Output of a DFT surrogate (not simulated directly):

When glassy Si0.59Ta0.41O1.393N0.542 is calculated with an ML model of a learned potential, the density (d) is 4.69 g/cm3. We ran an ML model of a learned potential on glassy Se27S73 and found that its density (d) is 2.57 g/cm3. When glassy S15Te85 is calculated with an ML model of a learned potential, the density (d) is 5.52 g/cm3. We ran an ML model of a learned potential on glassy Ge12Se88 and found that its density (d) is 4.01 g/cm3.